Estimates for ideal, clean interfaces

Formula & Theory & Remark & Result \\
\hline
diplatinum silicide (100)/hexaindium heptasulfide (001) junction & estimated r2SCAN+rVV10 & this method failed a lab check: work of separation & work of separation (WoS) 1.34 J/m² \\
CuBS2(110)/Rb2CaH4(001) junction & estimated r2SCAN+rVV10 & - & work of separation (WoS) 0.37 J/m² \\
cobalt aluminide (110)–Pt-ended PtCoO2(0001) interface & estimated r2SCAN+rVV10 & this method has passed no lab check, and failed one on pairs that react & interfacial cleavage energy 5.69 J/m² \\
copper(100)/Cu2CdSnTe4(001) junction & estimated r2SCAN+rVV10 & this method failed a lab check: work of separation & work of separation (WoS) 1.47 J/m² \\
sodium(111)/CoSn(0001) junction & estimated r2SCAN+rVV10 & - & work of separation (WoS) 1.36 J/m² \\
Zr3Al3C5(0001)/bismuth oxytelluride (112) junction & estimated r2SCAN+rVV10 & this method failed a lab check: work of separation & work of separation (WoS) 1.75 J/m² \\
zirconium monosilicide (111)/LaCuO3(11-20) junction & estimated r2SCAN+rVV10 & - & work of separation (WoS) 3.38 J/m² \\
Pnma Co2Si(001) on P63/mmc MoSe2(0001) & estimated r2SCAN+rVV10 & this method failed a lab check: work of separation & work of separation (WoS) 0.87 J/m² \\
FeNi3(110)/niobium(110) junction & estimated r2SCAN+rVV10 & - & work of separation (WoS) 4.68 J/m² \\
iron platinum (001)/tricalcium tungstate (001) junction & estimated r2SCAN+rVV10 & this method failed a lab check: work of separation & work of separation (WoS) 1.45 J/m² \\
zinc(0001)/Ta3Al2C(100) junction & estimated r2SCAN+rVV10 & - & work of separation (WoS) 2.95 J/m² \\
titanium aluminide (101)–scandium diboride (10−11) interface & estimated r2SCAN+rVV10 & this method has passed no lab check, and failed one on pairs that react & interfacial cleavage energy 3.17 J/m² \\
Ta4AlC3(0001)/Pd7Se4(110) junction & estimated r2SCAN+rVV10 & - & work of separation (WoS) 3.8 J/m² \\
Cmce Ga(001) on Pnma NiGe(101) & estimated r2SCAN+rVV10 & - & work of separation (WoS) 2.21 J/m² \\
nickel monoaluminide (110)–lead tungstate (101) interface & estimated r2SCAN+rVV10 & this method failed a lab check: a work of adhesion's change between two substrates & interfacial cleavage energy 0.7 J/m² \\
barium stannate (100)/neodymium disulfide (010) junction & estimated r2SCAN+rVV10 & - & work of separation (WoS) 1.24 J/m² \\